This document contains no calculations or measurements, only machine-learned estimates of what each named method would give. Some random noise has been added.

Question: For the CuAu(101)-on-tugarinovite-type WO₂(100) interface carrying zirconium at a coverage of 3/4 ML (remark: not checked against measurements), what is the work of separation (relaxed separated slabs minus the joined interface, per unit area, with the impurity on its preferred side) in ML-predicted r²SCAN? Answer: 3.03 J/m².
The predicted relaxed work of adhesion for an interface holding chlorine at 12.2 atoms per nm² between Sn(100) and lithiophosphate-type Li₃PO₄(110) (remark: this method failed a lab check: a work of adhesion's change between two substrates), using ML-predicted r²SCAN+rVV10, is 0.4 J/m².
Here the relaxed separation energy per unit area for a layer of Sb(0001) on a substrate of TiO₂(110) (rutile type) with 12.5 oxygen atoms per square nanometre sandwiched between them (remark: not checked against measurements) is given by ML-predicted r²SCAN as about 0.0 J/m².
According to ML-predicted r²SCAN, the work of separation after relaxation for Pd(001) bonded to rutile-type RuO₂(100) with oxygen at a dose of 1.2e15 cm^-2 in between (remark: not checked against measurements) equals about 1.4 J/m².
The ML-predicted r²SCAN result for the work of separation after relaxation of an interface holding fluorine at 2.8 atoms per nm² between Pt(111) and GeO₂(110) (rutile type) (remark: not checked against measurements) is 0.82 J/m².
